Properties predicted by machine learning for real and hypothetical materials

Gd4IrP3 (P21/m) by ML-r2SCAN+rVV10 => cohesive energy per atom 5.9 eV per atom
PbNaSeI (P-1) by ML-r2SCAN+rVV10 => cohesive energy per atom 3.0 eV per atom
AgHf4S8 (R-3m) by ML-r2SCAN => cohesive energy per atom 5.6 eV per atom
NaBiTe2 (I41/amd) by ML-r2SCAN+rVV10 => cohesive energy per atom 2.8 eV per atom
Y2Al3Fe2SiGe18 (Amm2) by ML-r2SCAN => cohesive energy per atom 4.1 eV per atom
Bi12Ag6Hg14Mg15S10 (P-4m2) by ML-r2SCAN+rVV10 => cohesive energy per atom 2.5 eV per atom
Li7AlTl2CdTeS6 (C222) by ML-r2SCAN => cohesive energy per atom 3.4 eV per atom
HfMnZn17 (R3m) by ML-r2SCAN => cohesive energy per atom 1.9 eV per atom
AuInHfF6 (P-1) by ML-r2SCAN => cohesive energy per atom 4.9 eV per atom
NiCo2Te4 (P2/m) by ML-r2SCAN => cohesive energy per atom 3.4 eV per atom
Ag3CrO3F3 (R3) by ML-r2SCAN => cohesive energy per atom 3.7 eV per atom
Sc3Bi2As2P3O20 (Cmc21) by ML-r2SCAN => cohesive energy per atom 5.4 eV per atom
Zn4In2As3Cl5 (Pmm2) by ML-r2SCAN => cohesive energy per atom 2.7 eV per atom
CsRb2As (P-6m2) by ML-r2SCAN+rVV10 => cohesive energy per atom 1.8 eV per atom
Mg3NbZr3 (P63/m) by ML-r2SCAN => cohesive energy per atom 4.1 eV per atom
ZnIn (Fm-3m) by ML-r2SCAN => cohesive energy per atom 1.8 eV per atom
Zr44VB90 (C2/m) by ML-r2SCAN => cohesive energy per atom 7.0 eV per atom
KAsH2O2 (C2/c) by ML-r2SCAN => cohesive energy per atom 3.5 eV per atom
NH4PbCl3 (R3) by ML-r2SCAN => cohesive energy per atom 3.2 eV per atom
Mg7Cd (P-6m2) by ML-r2SCAN => cohesive energy per atom 1.7 eV per atom
K4V2O3(TeO4)4 (P-1) by ML-r2SCAN => cohesive energy per atom 4.2 eV per atom
YRu4B4 (I41/acd) by ML-r2SCAN => cohesive energy per atom 6.5 eV per atom
CuTc2O8 (C2/m) by ML-r2SCAN+rVV10 => cohesive energy per atom 5.0 eV per atom
Mg6MnGe2Rh7 (P6/mmm) by ML-r2SCAN => cohesive energy per atom 4.2 eV per atom
LiIn2Al2As3S2 (I-4m2) by ML-r2SCAN+rVV10 => cohesive energy per atom 3.8 eV per atom
Ni2ZnGe3 (C2221) by ML-r2SCAN => cohesive energy per atom 3.9 eV per atom
SiGe3Te4Rh8 (P1) by ML-r2SCAN => cohesive energy per atom 4.8 eV per atom
Eu12Mg5Au15 (I41md) by ML-r2SCAN => cohesive energy per atom 3.5 eV per atom
Ca3Pt2Zn9 (Immm) by ML-r2SCAN => cohesive energy per atom 2.7 eV per atom
Pt2SnS3 (Imm2) by ML-r2SCAN => cohesive energy per atom 4.4 eV per atom
V4H6Ag2Mo4N6O13 (P-1) by ML-r2SCAN+rVV10 => cohesive energy per atom 5.2 eV per atom
Sr2CaCdSi2 (F-43m) by ML-r2SCAN+rVV10 => cohesive energy per atom 3.2 eV per atom